Rough figures, taken from calculations and perturbed at random.

Applied to substitutional S at the Ge site with 5 Ti and 1 Ge neighbours (site 15) on the amorphous side of the a-Ti0.50(Si,Ge)0.50/Si0.5Ge0.5 interface (wide sample 7), approximate r2SCAN (VASP, relaxed, force limit: 0.01) gives the ΔSBH for electrons as 0.02 eV.
Modelling the gallium dopant replacing germanium at film site 7, next to 7 Ti and 1 Ge atoms, in sample 1 of an amorphous Ti0.50Ge0.50 contact to germanium with approximate r2SCAN (VASP, relaxed), one finds that the ΔSBH for electrons is -0.01 eV.
Note that the approximate r2SCAN (VASP, relaxed, k points: 6) ΔSBH for electrons for P substituting for Si in plane 5 (site 1, 4 Si neighbors) at the a-Ti0.50Si0.50/Si interface, sample 17 is -0.82 eV.
As for an amorphous Ti0.50(Si,Ge)0.50 contact on Si0.5Ge0.5 (sample 16) with C at interstitial site 3 of the film (neighbours: 1 Ti, 4 Ge), the ΔSBH for electrons with approximate HSE06 + SOC comes out at 0.0 eV.
Entry for a substitutional phosphorus impurity at the amorphous-Ti0.50Si0.50-on-Si contact (sample 17, atomic plane 2, Si site 4, first shell of 3 Ti and 3 Si): approximate HSE06 + SOC ΔSBH for electrons = -0.09 eV.
